# Output of a DFT surrogate (not first-principles results)

ML-DFT (r2SCAN) run on Sr₄Pt₃Ag [Pmm2, no. 25] finished: plasma frequency = 3.25 eV
ML-DFT (r2SCAN) run on Sr₂Zn₃Al [Fmmm, no. 69] finished: plasma frequency = 4.27 eV
ML-DFT (r2SCAN) run on Zr9In4Si2Pd12 [P-3m1] finished: plasma frequency = 2.19 eV
ML-DFT (r2SCAN) run on Mg₅La₃N₈ [R3̄m, no. 166] finished: plasma frequency = 2.05 eV